Approximate values from a learned model for possibly hypothetical materials:

With ML-r2SCAN+rVV10, we obtain for a SrY2Se4(001) slab (space group C2/m, monoclinic) a surface energy per unit area of 0.57 J/m2.
With ML-r2SCAN+U, we obtain for Tl3Cr2AgF12 (space group P-1, triclinic) a m_h of 9.3 mₑ.
Calculations on the V_N^{0} defect in TmScN2 (space group Pm, monoclinic) (N-rich limit) with ML-r²SCAN yield a defect formation enthalpy ΔH_f of 3.21 eV.
Calculations on a dilute Ca solute in Sn (space group Fd-3m) with ML-r²SCAN yield a solution energy referenced to the solute's elemental chemical potential of -0.15 eV.